Estimates for ideal, clean interfaces

tetragonal W2B(211)/MAX-phase Ti2AlN(0001) interface; ML-estimated r2SCAN+rVV10; separation work: 5.43 J m⁻²
cubic NaF(100)/anti-Ruddlesden-Popper Ca4P2O(001) interface; ML-estimated r2SCAN+rVV10; separation work: 0.66 J m⁻²
cubic HoTe(100)/anti-Ruddlesden–Popper Ca4Bi2O(001) interface; ML-estimated r2SCAN+rVV10 (remark: this method failed a lab check: work of separation); separation work: 0.54 J m⁻²
hexagonal Zr(0001)/monoclinic MoO2(010) interface; ML-estimated r2SCAN+rVV10; separation work: 4.01 J m⁻²
trigonal Rb2PtC2(10-10)/trigonal CaSb2O6(10-12) interface; ML-estimated r2SCAN+rVV10; separation work: 0.76 J m⁻²
Fm-3m CeO2(111) on I4/mmm CaO2(001); ML-estimated r2SCAN+rVV10; separation work: 0.75 J m⁻²
Na(110) on TiSi-terminated Ti5Si3(0001); ML-estimated r2SCAN+rVV10 (remark: this method has passed no lab check, and failed one on pairs that react); ideal work of separation (W_sep): 1.21 J m⁻²
hexagonal Ti(0001)/tetragonal PtS(101) interface; ML-estimated r2SCAN+rVV10 (remark: this method failed a lab check: work of separation); separation work: 3.96 J m⁻²
cubic V3Sb(100)/hexagonal Zr(0001) interface; ML-estimated r2SCAN+rVV10; separation work: 3.59 J m⁻²
rhombohedral Sr2NI(11-20)/hexagonal CdS(10-10) interface; ML-estimated r2SCAN+rVV10; separation work: 0.81 J m⁻²
P63/mmc Os(10-10) on Fm-3m Al(100); ML-estimated r2SCAN+rVV10; separation work: 4.57 J m⁻²
tetragonal Hf2Si(101)/orthorhombic ScGe(111) interface; ML-estimated r2SCAN+rVV10; separation work: 3.44 J m⁻²
hexagonal Pd2Si(10-10)/monoclinic Nb2Se3(10-1) interface; ML-estimated r2SCAN+rVV10; separation work: 1.12 J m⁻²
hexagonal TiB2(10-12)/emplectite BiCuS2(001) interface; ML-estimated r2SCAN+rVV10 (remark: this method failed a lab check: work of separation); separation work: 3.01 J m⁻²
orthorhombic AlGaN2(110) [wurtzite (10-10)]/orthorhombic MgSiN2(100) interface; ML-estimated r2SCAN+rVV10; separation work: 4.3 J m⁻²
bcc Ra(100)/pyrochlore Ca2Ta2O7(100) interface; ML-estimated r2SCAN+rVV10 (remark: this method failed a lab check: work of separation); separation work: 1.13 J m⁻²
tetragonal FePt(101)/cubic Rb2TeCl6(111) interface; ML-estimated r2SCAN+rVV10 (remark: this method failed a lab check: work of separation); separation work: 0.59 J m⁻²
rhombohedral LaCuO2(11-20)/tetragonal Th2N2Te(101) interface; ML-estimated r2SCAN+rVV10; separation work: 0.97 J m⁻²
cubic GaSb(110)/monoclinic SrBi2O4(100) interface; ML-estimated r2SCAN+rVV10; separation work: 0.44 J m⁻²
Fm-3m Cu(111) on F-43m BeS(111)B; ML-estimated r2SCAN+rVV10 (remark: this method failed a lab check: work of separation); separation work: 1.19 J m⁻²
monoclinic HfTe3(001)/hexagonal Tm(10-11) interface; ML-estimated r2SCAN+rVV10; separation work: 2.3 J m⁻²
I-4 BAsO4(100) on P3121 Se(10-10); ML-estimated r2SCAN+rVV10; separation work: 0.22 J m⁻²
cubic ErSb(100)/ε-Cu15Si4(100) interface; ML-estimated r2SCAN+rVV10; separation work: 1.8 J m⁻²
P63/mmc Hf(0001) on Pm-3m ZrRh3(100); ML-estimated r2SCAN+rVV10; separation work: 6.1 J m⁻²
orthorhombic NiSi(001)/CsCl-type TbZn(100) interface; ML-estimated r2SCAN+rVV10; separation work: 3.5 J m⁻²
trigonal Co2AlSi2(11-20)/orthorhombic Ag2SiO3(010) interface; ML-estimated r2SCAN+rVV10 (remark: this method failed a lab check: work of separation); separation work: 2.14 J m⁻²
Sn(100) on Ru-terminated RuSi(111); ML-estimated r2SCAN+rVV10 (remark: this method has passed no lab check, and failed one on pairs that react); ideal work of separation (W_sep): 2.59 J m⁻²
hexagonal AuSn(10-10)/rock-salt TbAs(100) interface; ML-estimated r2SCAN+rVV10; separation work: 1.04 J m⁻²
tetragonal Cu2S(101)/rhombohedral Ba3Nb2O8(01-12) interface; ML-estimated r2SCAN+rVV10; separation work: 0.52 J m⁻²
hexagonal ZrNi3(10-10)/tetragonal Ag2BaGeS4(100) interface; ML-estimated r2SCAN+rVV10 (remark: this method failed a lab check: work of separation); separation work: 1.98 J m⁻²
R-3m MoB2(01-12) on Fm-3m Pd(100); ML-estimated r2SCAN+rVV10; separation work: 4.18 J m⁻²
rhombohedral Ni3S2(10-11)/hexagonal CuAlO2(10-10) interface; ML-estimated r2SCAN+rVV10 (remark: this method failed a lab check: work of separation); separation work: 0.56 J m⁻²